Neural-network predictions for known or invented materials (not first-principles results):

NiPt<sub>3</sub>Sc<sub>4</sub> (Pmmm) by ML-r²SCAN -> lightness in the CIE L*a*b* color space 73.7
CrFe<sub>2</sub>Ge<sub>12</sub>Rh<sub>21</sub>Sr<sub>9</sub> (P23) by ML-r²SCAN -> lightness in the CIE L*a*b* color space 77.0
La9Pd2In3 (P-3m1) by ML-r²SCAN -> lightness in the CIE L*a*b* color space 80.7
B<sub>3</sub>CGa<sub>3</sub> (Cmcm) by ML-r²SCAN -> lightness in the CIE L*a*b* color space 76.8
AuBZr (Cmcm) by ML-r²SCAN -> lightness in the CIE L*a*b* color space 74.6
As<sub>2</sub>GaPd<sub>7</sub>Te<sub>2</sub> (I4/mmm) by ML-r²SCAN -> lightness in the CIE L*a*b* color space 86.8
AlMn<sub>4</sub>O<sub>2</sub>Si<sub>3</sub> (P-4m2) by ML-r²SCAN -> lightness in the CIE L*a*b* color space 74.0
Be<sub>4</sub>Ti (I4/mmm) by ML-r²SCAN -> lightness in the CIE L*a*b* color space 75.4
AgAu<sub>9</sub>Be<sub>2</sub> (P4/mmm) by ML-r²SCAN -> lightness in the CIE L*a*b* color space 85.8
AuCo<sub>6</sub>Ir (Pmmn) by ML-r²SCAN -> lightness in the CIE L*a*b* color space 85.0
BaZrSb2 (R3m) by ML-r²SCAN+rVV10 -> lightness in the CIE L*a*b* color space 62.8
AgMg<sub>2</sub>Y<sub>3</sub> (P4/mmm) by ML-r²SCAN -> lightness in the CIE L*a*b* color space 77.3